A fitted model's guesses for real and hypothetical materials (not simulated directly):

compound & symmetry & theory & resistivity ρ at 300 K [μΩ cm] \\
\hline
NiBi2 & C2/m & ML-PBEsol + spin-orbit coupling & 39.8 \\
IrTe$_2$Ti$_6$ & P$\bar{6}$2m, no. 189 & ML-PBEsol & 78 \\
Ti4V4ZnB12Pt & Cmmm & ML-r2SCAN & 31.6 \\
N$_4$Ta$_4$W & I4/m, no. 87 & ML-PBEsol & 27.7 \\
TiGeGa5 & P4/mmm & ML-r2SCAN & 27.3 \\
Ba$_2$In$_7$Zn & P4mm, no. 99 & ML-PBEsol + spin-orbit coupling & 26.1 \\
HoNiC$_{2}$ & Amm2 & ML-PBEsol & 64 \\
Hf$_3$Ta$_5$ & P6$_3$/mcm, no. 193 & ML-r2SCAN & 100 \\
Ag$_5$Ba$_5$Si & Cmcm, no. 63 & ML-PBEsol + spin-orbit coupling & 138 \\
CaGeInYb & Amm2, no. 38 & ML-r2SCAN & 51 \\
AgCoNi & Fm$\bar{3}$m, no. 225 & ML-r2SCAN & 3.65 \\
Ag$_2$As$_2$Au$_3$P$_3$Ti$_{15}$ & Pm$\bar{3}$m, no. 221 & ML-r2SCAN & 87 \\
HoNiB$_{4}$ & P4$_{2}$ & ML-r2SCAN & 45.5 \\
CNb$_2$Se$_2$ & P$\bar{3}$c1, no. 165 & ML-r2SCAN & 79 \\
Hf$_3$MgN & Pm$\bar{3}$m, no. 221 & ML-r2SCAN & 35.1 \\
BeRh & Pm$\bar{3}$m, no. 221 & ML-r2SCAN & 5.8 \\
Hf$_2$NbTl & P4$_2$/nmc, no. 137 & ML-r2SCAN & 45.9 \\
B$_3$Ru$_7$Si$_6$Tl & P2/m, no. 10 & ML-r2SCAN & 40.6 \\
As$_4$Ti$_5$ & P6$_3$/mcm, no. 193 & ML-r2SCAN & 110 \\
Ni2AuAs4 & R-3m & ML-PBEsol + spin-orbit coupling & 21.4 \\
Rh$_5$Y & P6/mmm, no. 191 & ML-r2SCAN & 32.9 \\
AgLiP & F$\bar{4}$3m, no. 216 & ML-r2SCAN & 16.2 \\
AlGaGe$_2$Li$_4$ & P$\bar{4}$m2, no. 115 & ML-r2SCAN & 27.5 \\
OsCo3 & P4/mmm & ML-r2SCAN & 14.9 \\
Co5Ge & P-3m1 & ML-PBEsol & 13.4 \\
GeMgPm & I4/mmm, no. 139 & ML-r2SCAN & 44.5 \\
Al$_5$GaZn$_6$ & Cmmm, no. 65 & ML-PBEsol + spin-orbit coupling & 4.8 \\
Ga$_3$Sn$_2$ & P$\bar{3}$m1, no. 164 & ML-r2SCAN & 18.1 \\
FeMoNb$_2$ & P4/mmm, no. 123 & ML-r2SCAN & 17.2 \\
Mn$_3$Ni & Pm$\bar{3}$m, no. 221 & ML-PBEsol + spin-orbit coupling & 24.9 \\
Zn3Co4N5 & I-4m2 & ML-r2SCAN & 57 \\
CuNi$_3$Pd$_8$Te$_{20}$ & P$\bar{3}$1m, no. 162 & ML-PBEsol + spin-orbit coupling & 42.5 \\